Estimated by a model fitted to DFT

Compound & Symmetry & Case & Theory & Remark & Result \\
\hline
anatase TiO2 & I4_1/amd, No. 141 & vanadium interstitial complexed with substitutional F on the O site & ML-estimated HSE06 & - & complex binding energy for F_O^{+1} + vanadium_i^{+1} -> (F_O–vanadium_i)^{+2} (positive = bound) -0.11 eV \\
2H-WSe2 & P6_3/mmc, No. 194 & nearest-neighbor V_Se–Na_W pair & ML-predicted HSE06 & - & complex binding energy for neutral defects (positive = bound) 1.66 eV \\
corundum (Al2O3) & - & nearest-neighbor Sc_Al–Be_Al pair & surrogate HSE06 & - & complex binding energy for EF = Ev + Eg/2 (positive = bound) 0.2 eV \\
zircon-type HfSiO4 & - & nearest-neighbor V_Hf–Zr_Si pair & surrogate HSE06 & - & complex binding energy for Zr_Si^{0} + V_Hf^{+1} -> (Zr_Si–V_Hf)^{+1} (positive = bound) 1.39 eV \\
zinc-blende Si0.5Ge0.5 & - & substitutional vanadium on the Si site complexed with substitutional P on the Ge site, an ordered alloy & ML-estimated HSE06 & - & complex binding energy for P_Ge^{+1} + vanadium_Si^{0} -> (P_Ge–vanadium_Si)^{+1} (positive = bound) 0.35 eV \\
alpha-quartz SiO2 & P3_221, No. 154 & nearest-neighbor Si_i–Zn_Si pair & ML-HSE06 & shallow levels aren't counted & (+1/0) donor level above the valence band 3.32 eV \\
α-quartz GeO2 & P3_121, No. 152 & nearest-neighbor C_i–Li_Ge pair & surrogate HSE06 & - & complex binding energy for Li_Ge^{-3} + C_i^{+1} -> (Li_Ge–C_i)^{-2} (positive = bound) 4.01 eV \\
Si2N2O & Cmc2_1, No. 36 & nearest-neighbor Sr_Si–F_O pair & ML-estimated HSE06 & - & complex binding energy for F_O^{+1} + Sr_Si^{-2} -> (F_O–Sr_Si)^{-1} (positive = bound) 3.35 eV \\